{"formula": "Ti5SnSb3", "sg": "P63/mcm", "xc": "ML-DFT-r2SCAN", "reflectivity for light of wavelength 633 nm [%]": 50.9}
{"formula": "SnGaIn2Ca", "sg": "Cmcm, orthorhombic", "xc": "ML-DFT-r2SCAN", "reflectivity for light of wavelength 450 nm [%]": 77.9}
{"formula": "Sr3BN3", "sg": "P4/mmm, tetragonal", "xc": "ML-DFT-r2SCAN", "in-plane electron effective mass m*_ab [m_0]": 0.36}
{"formula": "Ca6Mg2ZnCu6", "sg": "P321", "xc": "ML-DFT-r2SCAN", "constant-volume specific heat capacity at 298 K [J/g·K]": 0.492}
{"formula": "Ce3Mg6Te4Au3Se8", "sg": "I4_1/amd, tetragonal", "xc": "ML-DFT-HSE06", "estimated smallest direct band-gap energy E_g,dir [eV]": 1.65}
{"formula": "Sn2Cu4InSc", "sg": "P4/mmm, tetragonal", "xc": "ML-DFT-r2SCAN", "estimated E_g (with SOC) [eV]": 0.00}
{"formula": "Al3NaAs2Te2", "sg": "P-4m2, tetragonal", "case": "Te vacancy defect (Vac_Te)", "xc": "ML-DFT-HSE06", "remark": "further charges may be stable", "acceptor level (-1/0) below E_c [eV]": 0.69}
{"formula": "Li2Zr3Ti3C18", "sg": "R-3m", "xc": "ML-DFT-r2SCAN", "electrical resistivity times electron mean free path (ρ·λ) for transport along the best axis [×10⁻¹⁶ Ω m²]": 18.4}
{"formula": "Zn3Cu4Sc2", "sg": "C2/m, monoclinic", "xc": "ML-DFT-r2SCAN", "magnetic polarization J [T]": 0.035}
{"formula": "AgCoPd", "sg": "I4mm, tetragonal", "xc": "ML-DFT-r2SCAN", "interband contribution to ε_2 at 3 eV": 9.8}
{"formula": "In8Pd3Tb3", "sg": "Immm, orthorhombic", "xc": "ML-DFT-r2SCAN", "lateral contraction ratio ν": 0.305}
{"formula": "PbSiO4", "sg": "I4_1md, tetragonal", "case": "at 300 kelvin", "xc": "ML-DFT-r2SCAN", "lattice component of thermal conductivity (κ_l) [W/(m·K)]": 8.3}
{"formula": "Pd4SiTe", "sg": "C2/c, monoclinic", "xc": "ML-DFT-r2SCAN", "bulk resistivity × electron mean free path [×10⁻¹⁶ Ω m²]": 17.6}
{"formula": "Rh2Ca3O6", "sg": "R-3c, rhombohedral", "case": "at 300 kelvin", "xc": "ML-DFT-r2SCAN", "four-phonon percentage of the total scattering rate of heat-carrying phonons": 7.8}
{"formula": "MgAs2Se4", "sg": "R-3m, rhombohedral", "xc": "ML-r²SCAN+rVV10 shifted to the HSE06 gap", "ordinary-ray index of refraction at a wavelength of 589 nm": 5.69}
{"formula": "AgTiO(PO4) (silver titanyl phosphate)", "sg": "P2_1/c, monoclinic", "case": "at 300 kelvin", "xc": "ML-DFT-r2SCAN", "phononic thermal diffusivity [mm²/s]": 0.77}